Estimates for ideal, clean interfaces

Crystal; Theory; Remark; Work of separation [J/m²]
P42/mnm MoO2(101) on R-3m RbTbS2(10-14); ML-estimated r2SCAN+rVV10; this method failed a lab check: work of separation; 1
ZnWO4(010) [P2/c]/Ag2SiO3(010) [P212121]; ML-estimated r2SCAN+rVV10; -; 0.8
SrPd5(11-21) [P6/mmm]/CaSb2O6(11-20) [P-31m]; ML-estimated r2SCAN+rVV10; this method failed a lab check: work of separation; 1.7
R-3m RbTmO2(10-11) on I41/a SrMoO4(101); ML-estimated r2SCAN+rVV10; -; 0.7
MgSiN2(010) [Pna21]/La2SiO5(100) [P21/c]; ML-estimated r2SCAN+rVV10; -; 1.5
Co2AlSi2(0001) [P-3m1]/CaWO4(112) [I41/a]; ML-estimated r2SCAN+rVV10; this method failed a lab check: work of separation; 1
Zr3O(10-11) [R-3c]/ZnSb(100) [Pbca]; ML-estimated r2SCAN+rVV10; this method failed a lab check: work of separation; 2.5
MgO(100) [Fm-3m]/Sr3P4(100) [Fdd2]; ML-estimated r2SCAN+rVV10; -; 0.4
Be(10-11) [P63/mmc]/YZn(110) [Pm-3m]; ML-estimated r2SCAN+rVV10; -; 2.6
I4/mmm Pa(101) on F-43m InAs(110); ML-estimated r2SCAN+rVV10; this method failed a lab check: work of separation; 2.2
CsBr(110) [Pm-3m]/SrTe(100) [Fm-3m]; ML-estimated r2SCAN+rVV10; -; 0.3
Cd(0001) on a Co-terminated CoSi(111) substrate; ML-estimated r2SCAN+rVV10; this method has passed no lab check, and failed one on pairs that react; 1.7
Pm-3m TmTl(100) on P63/mmc Zr3Al3C5(0001); ML-estimated r2SCAN+rVV10; -; 2.7
HgCdO2(11-1) [C2/m]/Ga2O3(100) [C2/m]; ML-estimated r2SCAN+rVV10; -; 0.7
Pnma CaZrO3(001) on F-43m InP(110); ML-estimated r2SCAN+rVV10; -; 1.3
Ni2Si(100) [Pnma]/YNbO4(010) [C2/c]; ML-estimated r2SCAN+rVV10; this method failed a lab check: work of separation; 1.3
F-43m InP(100) on Pnnm FeAs2(101); ML-estimated r2SCAN+rVV10; -; 2
AgMg(110) on ScPO4(100) (zircon structure); ML-estimated r2SCAN+rVV10; this method failed a lab check: a work of adhesion's change between two substrates; 0.8
Cmcm ZrGe2(010) on Pa-3 CuS2(100); ML-estimated r2SCAN+rVV10; -; 2.5
V6Si5(010) [Ibam]/YbIn(100) [Pm-3m]; ML-estimated r2SCAN+rVV10; -; 2.6
Y(0001) on a Sr-terminated SrMoO3(001) substrate; ML-estimated r2SCAN+rVV10; this method has passed no lab check, and failed one on pairs that react; 1.7
Cmcm TaB(111) on Pm-3m ScRh3(100); ML-estimated r2SCAN+rVV10; -; 5.6
Mo3Si(100) [Pm-3n]/Au(110) [Fm-3m]; ML-estimated r2SCAN+rVV10; -; 3.4
LaB6(111) [Pm-3m]/FeP2(001) [Pnnm]; ML-estimated r2SCAN+rVV10; this method failed a lab check: work of separation; 2.3